Machine-learning estimates, not calculations

crystal  method  work of separation [J/m²]
AlF<sub>3</sub> (01-12)/Rb<sub>2</sub>PtC<sub>2</sub> (11-20)  ML-predicted r2SCAN+rVV10  0.55